Crystal  Space group  Method  Birefringence
rhombohedral Ca$_{2}$Zr$_{7}$O$_{16}$  R$\bar{3}$  ML-r2SCAN  0.034
orthorhombic BaCaMnTe$_{3}$  Cmcm  ML-r2SCAN+rVV10 and PBEsol+U  0.074
orthorhombic rhodium(III) oxide hydroxide  Pnma  ML-HSE06  0.169
BeF2  Cmc21  ML-r2SCAN  0.011
rhombohedral FrDySe$_{2}$  R$\bar{3}$m  ML-HSE06  0.140
rhombohedral BaGa$_{15}$BiO$_{25}$  R$\bar{3}$c  ML-r2SCAN  0.022
tetragonal BiGaO$_{2}$S  P4mm  ML-HSE06  0.184
triclinic InPSeS$_{3}$  P1  ML-HSE06  0.095
monoclinic Sr$_{2}$SeO$_{4}$  C2/m  ML-r2SCAN+U and HSE06  0.134
K7RbPd4Se8  I-42d  ML-r2SCAN and r2SCAN+rVV10  0.743
HfTcGe2O7  C2  ML-HSE06  0.081
monoclinic CaZnIn$_{5}$Ge$_{2}$N$_{9}$  Pm  ML-r2SCANh, of the electrons alone, at long wavelengths  0.049
monoclinic In$_{12}$Te$_{3}$P$_{4}$S$_{9}$  C2/c  ML-r2SCAN and r2SCAN+rVV10  0.080
tetragonal B$_{2}$AsN  I$\bar{4}$2d  ML-HSE06  0.028
tetragonal C$_{10}$H$_{6}$CuN$_{4}$NiS$_{4}$  P4$_{2}$/mmc  ML-HSE06  0.420
monoclinic silver hexafluorogermanate  C2/m  ML-r2SCAN  0.030
Mg4Al2Te7  Cc  ML-HSE06  0.031
trigonal BiGeO$_{3}$  P$\bar{3}$1m  ML-HSE06  0.119
SrAl2TeO6  C2/c  ML-r2SCAN  0.134
tetragonal BeGa$_{2}$S$_{4}$  I$\bar{4}$2m  ML-r2SCAN  0.021
tetragonal Cs$_{3}$W(O$_{2}$)$_{4}$  I$\bar{4}$2m  ML-r2SCAN  0.024
orthorhombic NaLi$_{3}$Zr$_{2}$Zn$_{2}$O$_{8}$  Pmn2$_{1}$  ML-r2SCANh, of the electrons alone, at long wavelengths  0.056
SeFePO4  Pnma  ML-HSE06, on the structure from r2SCAN+U, of the electrons alone, at long wavelengths  0.153
BaMgV2F9  C2  ML-HSE06  0.237
MnGeF6  R-3  ML-HSE06  0.008
MgMnO2  I-42d  ML-r2SCAN+U and HSE06  0.013
rhombohedral Mg$_{3}$Mo$_{2}$O$_{9}$  R$\bar{3}$  ML-HSE06, of the electrons alone, at long wavelengths  0.012
MgMnSc2O6  P21/c  ML-HSE06  0.102
Ag2Al2Te3S  C2  ML-r2SCAN  0.066
triclinic Y$_{8}$Sc$_{4}$Te$_{9}$As$_{6}$  P$\bar{1}$  ML-HSE06  0.099
triclinic AgVAs$_{2}$Se$_{6}$  P1  ML-r2SCAN+rVV10 and HSE06  0.758
SrZnCl4  Pbcn  ML-HSE06  0.025